ML-r2SCAN, quasi-harmonic to first order predicts that Nd4Mn7Si8Ni (#131) has an average linear CTE at 300 K (r2SCAN) of 11.6 10⁻⁶/K. ML-r2SCAN meta-GGA gives CoFeGe4 (#123) a mean linear CTE at 300 K of 12.4 10⁻⁶/K. ML-r2SCAN, quasi-harmonic to first order gives K2ZrTeO6 (#225) an average linear CTE at 300 K (r2SCAN) of 7.6 10⁻⁶/K. ML-r2SCAN meta-GGA gives PbY5Te4 (#71) a mean linear CTE at 300 K of 12.7 10⁻⁶/K. ML-r2SCAN, quasi-harmonic to first order gives AmZr2Ta2InO12 (#163) an average linear CTE at 300 K (r2SCAN) of 5.9 10⁻⁶/K. ML-r2SCAN meta-GGA predicts that Mg2Cu4C3N6O3 (#166) has a mean linear CTE at 300 K of 8.7 10⁻⁶/K. ML-r2SCAN, quasi-harmonic to first order predicts that NaCaCu (#47) has an average linear CTE at 300 K (r2SCAN) of 26.7 10⁻⁶/K. ML-r2SCAN meta-GGA predicts that InScN2 (P3m1) has a mean linear CTE at 300 K of 5.6 10⁻⁶/K. ML-r2SCAN meta-GGA gives BaSi3 (#194) a mean linear CTE at 300 K of 18.5 10⁻⁶/K. ML-r2SCAN meta-GGA gives GaAlP2 (#160) a mean linear CTE at 300 K of 4.2 10⁻⁶/K. ML-r2SCAN meta-GGA gives CuGaSi2 (#139) a mean linear CTE at 300 K of 13.8 10⁻⁶/K. ML-r2SCAN, quasi-harmonic to first order predicts that ZrCu2PbSe2O9 (#146) has an average linear CTE at 300 K (r2SCAN) of 11.0 10⁻⁶/K. ML-r2SCAN meta-GGA predicts that SrSc2Si3O10 (P21/m) has a mean linear CTE at 300 K of 5.6 10⁻⁶/K. ML-r2SCAN, quasi-harmonic to first order predicts that Y3PuGe3 (#161) has an average linear CTE at 300 K (r2SCAN) of 11.9 10⁻⁶/K. ML-r2SCAN meta-GGA gives NaYHf8C2N8 (#10) a mean linear CTE at 300 K of 7.1 10⁻⁶/K. ML-r2SCAN, quasi-harmonic to first order predicts that TiCd2Pd4O12 (Ima2) has an average linear CTE at 300 K (r2SCAN) of 5.7 10⁻⁶/K. ML-r2SCAN meta-GGA gives Hf3Th3B2N10 (#187) a mean linear CTE at 300 K of 7.0 10⁻⁶/K. ML-r2SCAN, quasi-harmonic to first order predicts that Nb6Si4P (#225) has an average linear CTE at 300 K (r2SCAN) of 7.0 10⁻⁶/K. ML-r2SCAN, quasi-harmonic to first order gives LaMg5Rh6 (#65) an average linear CTE at 300 K (r2SCAN) of 12.1 10⁻⁶/K. ML-r2SCAN meta-GGA gives Hf22Pb4O51 (Pbam) a mean linear CTE at 300 K of 6.6 10⁻⁶/K. ML-r2SCAN+rVV10, quasi-harmonic to first order predicts that Sr3V2O8 (Cmce) has an average linear CTE at 300 K (r2SCAN) of 11.5 10⁻⁶/K. ML-r2SCAN, quasi-harmonic to first order gives Hf2C2As (#15) an average linear CTE at 300 K (r2SCAN) of 6.1 10⁻⁶/K. ML-r2SCAN, quasi-harmonic to first order gives Rb3Al2Ni16Sb8 (#191) an average linear CTE at 300 K (r2SCAN) of 15.5 10⁻⁶/K. ML-r2SCAN, quasi-harmonic to first order gives RaSrAlTaO6 (#216) an average linear CTE at 300 K (r2SCAN) of 8.8 10⁻⁶/K. ML-r2SCAN meta-GGA predicts that grossite calcium dialuminate has a mean linear CTE at 300 K of 2.7 10⁻⁶/K. ML-r2SCAN, quasi-harmonic to first order gives CaY2Ge2 (#127) an average linear CTE at 300 K (r2SCAN) of 11.9 10⁻⁶/K. ML-r2SCAN+rVV10, quasi-harmonic to first order gives AlSiTe3 (#162) an average linear CTE at 300 K (r2SCAN) of 10.8 10⁻⁶/K. ML-r2SCAN meta-GGA gives Ca5Y3S8 (#166) a mean linear CTE at 300 K of 12.4 10⁻⁶/K. ML-r2SCAN, quasi-harmonic to first order predicts that Sm2Ni2Hg (P-1) has an average linear CTE at 300 K (r2SCAN) of 13.8 10⁻⁶/K. ML-r2SCAN, quasi-harmonic to first order predicts that Th5Pt4Cd (#83) has an average linear CTE at 300 K (r2SCAN) of 9.8 10⁻⁶/K. ML-r2SCAN+rVV10, quasi-harmonic to first order predicts that Ta8Sn2AsSe17 (P3m1) has an average linear CTE at 300 K (r2SCAN) of 11.6 10⁻⁶/K. ML-r2SCAN, quasi-harmonic to first order predicts that Sc6RhC4 (#41) has an average linear CTE at 300 K (r2SCAN) of 7.9 10⁻⁶/K.